Approximate values from a learned model for possibly hypothetical materials

crystal  space group  system  functional  remark  result
amorphous PbO–Li$_{2}$O–B$_{2}$O$_{3}$ (62.1 mol% PbO, 22.1 mol% Li$_{2}$O, 15.9 mol% B$_{2}$O$_{3}$)  -  -  ML-r2SCAN with HSE06's shift  a learned potential made the glass; this method failed a lab check  estimated Tauc band gap 3.16 eV
In$_{0.9375}$Al$_{0.0625}$As$_{0.9375}$Sb$_{0.0625}$–In$_{0.8125}$Ga$_{0.1875}$As$_{0.625}$Sb$_{0.375}$ heterointerface on GaSb(001)  -  -  ML-HSE06 + SOC  this method failed a lab check  E$_{v}$(first layer) - E$_{v}$(second layer) -0.30 eV
PrPt$_{2}$(110)/cubic zirconia(111)  -  -  ML-r2SCAN+rVV10  this method failed a lab check  interface separation energy 1.50 J/m^2
monolayer GaSe on Sb(01-12)  -  -  ML-r2SCAN+rVV10 with HSE06 band edges  this method failed a lab check  barrier height Φ$_{Bn}$ 0.86 eV
K2Au2SnTe4  P-1  -  ML-r2SCAN and r2SCAN+rVV10  -  total (electronic + ionic) dielectric constant 12.8
amorphous SiO$_{2}$–Al$_{2}$O$_{3}$–La$_{2}$O$_{3}$ (79.5 mol% SiO$_{2}$, 10.8 mol% Al$_{2}$O$_{3}$, 9.6 mol% La$_{2}$O$_{3}$)  -  -  ML-HSE  a learned potential made the glass  estimated gap with tail states 5.73 eV
Ba$_{2}$HgO$_{3}$  R$\bar{3}$m  (21$\bar{3}$1)-oriented surface  ML-r²SCAN  -  surface energy σ 0.47 J/m^2
BaCaLa$_{2}$Nb$_{2}$O$_{10}$  P3  -  ML-r²SCAN  -  estimated band gap 3.74 eV
monolayer SnS2 on CuZn(110)  -  -  ML-r2SCAN+rVV10 with HSE06 band edges  this method failed a lab check  barrier height Φ$_{Bn}$ 0.66 eV
amorphous SiO$_{2}$-SrO-TiO$_{2}$ (molar ratio 77:15:8)  -  -  an ML model of a learned potential  -  density 2.61 g/cm³
amorphous B$_{2}$O$_{3}$–MgO (58.7 mol% B$_{2}$O$_{3}$, 41.3 mol% MgO)  -  -  ML-r2SCAN+rVV10  a learned potential made the glass  ΔE$_{form}$ -2.65 eV/atom
Rb$_{6}$Zn$_{2}$CdH$_{12}$  Pnma  -  ML-r²SCAN  -  estimated band gap 3.98 eV
MnSb4Al5  P4/m  (211) surface  ML-r²SCAN  -  work function φ 4.54 eV
amorphous La$_{2}$O$_{3}$–SiO$_{2}$–Nb$_{2}$O$_{5}$ (40.9 mol% La$_{2}$O$_{3}$, 42.5 mol% SiO$_{2}$, 16.5 mol% Nb$_{2}$O$_{5}$)  -  -  ML-r2SCAN+rVV10  a learned potential made the glass  ΔE$_{form}$ -3.41 eV/atom
Hf8SN4  P-4m2  -  ML-GGA-PBEsol  -  E$_{f}$ -1.37 eV/atom
Al$_{4}$InAs$_{5}$P$_{2}$  I$\bar{4}$  -  ML-HSE  -  estimated band gap 1.83 eV
Ac$_{2}$FeAlO$_{6}$  P4/mbm  -  ML-r2SCAN+U and HSE06  -  optical dielectric constant 4.58
Fe in Co at 450 K  -  -  ML-r²SCAN  -  free energy of grain boundary segregation -0.16 eV
LiMnTeO$_{6}$  P4$_{2}$nm  -  ML-r2SCAN+U  -  bulk modulus 146 GPa
Hf$_{2}$C  P4$_{2}$/mnm  -  ML-r²SCAN  -  mean linear CTE at room temperature 4.9 ppm/K
CaLa2O4  Fd-3m  (110) surface, from the bulk band edges  ML-r²SCAN  -  ionization energy 4.36 eV
CsGd$_{2}$Ag$_{3}$Se$_{5}$  Cmcm  -  ML-r2SCAN+rVV10  without LO-TO splitting  highest optical phonon frequency at Γ 192 cm-1
Hf$_{3}$Co$_{6}$Si$_{7}$  Cmcm  neutral silicon vacancy (V$_{\mathrm{Si}}$), Si-rich conditions  ML-r²SCAN  -  E$_{f}$ 1.97 eV
TlLaSe2  R-3m  (0001) surface  ML-r2SCAN+rVV10  -  ionization energy 4.59 eV
YAl$_{7}$N$_{8}$  P3m1  -  ML-r²SCAN  -  total (electronic + ionic) dielectric constant 9.5
NaTlCa2Cl6  R3  -  ML-HSE  -  estimated band gap 5.53 eV
Y6P5Se  C2/m  -  ML-r2SCAN+rVV10  -  ħω_p 3.44 eV
amorphous Ge$_{46}$Se$_{39}$Te$_{15}$  -  -  ML-r²SCAN  a learned potential made the glass  DC dielectric constant 21.8
film of tungsten carbide on aluminum nitride (000$\bar{1}$)  -  -  ML-r2SCAN with HSE06 band edges  this method failed a lab check  barrier height Φ$_{Bn}$ 2.57 eV
MgPt3Sn5  C2/c  -  ML-r²SCAN  -  E$_{f}$ -0.55 eV/atom
magnesium aluminate (100)/nickel monosilicide (011)  -  -  ML-r2SCAN+rVV10  this method failed a lab check  interface separation energy 2.29 J/m^2
KTa0.25Nb0.75O3/CaTiO3 on NaNbO3(001)  -  -  an ML model of a dielectric-dependent hybrid + SOC  this method failed a lab check  E$_{v}$(first layer) - E$_{v}$(second layer) -0.12 eV